Learned estimates of DFT results (not calculations):

formula  space group  case  method  electron affinity (EA) [eV]
AuAl5S8  F-43m  (210) face, from the bulk band edges  ML-HSE06  3.89
ordered BeSe0.2S0.8  I-4m2  (100) face, from the bulk band edges  ML-HSE06  2.96
C6H10O3  P-1  (10-3) face, from the bulk band edges  ML-r²SCAN  1.24
Ca(O2)F3  P2/m  (21-1) face, from the bulk band edges  ML-r2SCAN+rVV10  6.30
NaNbS2  Amm2  (001) surface, from the bulk band edges  ML-HSE06  1.19
Ag2GaAlSe4  I-42m  (101) surface, from the bulk band edges  ML-r²SCAN  4.71
Si2Sb3Te6As5  R3m  (10-11) surface, from the bulk band edges  ML-r2SCAN+rVV10  4.37
SiP2N6  R3  (0001) face, from the bulk band edges  ML-HSE06  2.60
Mg30CaZnO32  P4/mmm  (100) surface, from the bulk band edges  ML-HSE06  -0.30
CdBaTe2  I-42d  (102) surface, from the bulk band edges  ML-r2SCAN+rVV10  3.06
ordered K0.25Na0.75AlSiO4  P6_3  (11-20) face, from the bulk band edges  ML-r²SCAN  1.90
ZnTiN2  I-42d  (102) surface, from the bulk band edges  ML-r²SCAN  2.74
CaTa2O3(NbO4)2  R-3m  (0001) face, from the bulk band edges  ML-HSE06  3.29
Y2TeSe2  Immm  (123) face, from the bulk band edges  ML-HSE06  3.67
ZnHfF6  P-1  (111) surface, from the bulk band edges  ML-r²SCAN  3.46
Sc2Ge2O7  C2/m  (110) face, from the bulk band edges  ML-HSE06  2.55
Sr2Si3O8  P2_1/c  (110) face, from the bulk band edges  ML-r²SCAN  1.09
Ag2ScSbO5  P-1  (001) surface, from the bulk band edges  ML-r2SCAN+rVV10  4.24
Ba3Ga10GeO20  C2/m  (010) face, from the bulk band edges  ML-HSE06  3.14
Li2ZrF6  P4_2/mnm  (101) face, from the bulk band edges  ML-r²SCAN  2.43
Sr3MgGe2O8  P2_1/c  (100) face, from the bulk band edges  ML-HSE06  2.23
Na2CeBiS4  P2/m  (11-1) surface, from the bulk band edges  ML-r²SCAN  3.03
Mg12GeTe3Se10  Pnma  (101) face, from the bulk band edges  ML-r2SCAN+rVV10  3.27
SrCa2Te3  P-3m1  (10-12) surface, from the bulk band edges  ML-r2SCAN+rVV10  2.76